These calculated values have been blurred a little, so none is exact

| Crystal | Space group | System | Method | Result |
|---|---|---|---|---|
| hexagonal La₂O₃ | P-3m1 | Al incorporated on the La sublattice | approximate HSE06 | transition level ε(−/0) measured down from the CBM 0.85 eV |
| HfO₄Si | I4₁/amd | F incorporated on the O sublattice paired with Ti incorporated on the Hf sublattice | approximate HSE06 | transition level ε(3−/−) measured down from the CBM 0.43 eV |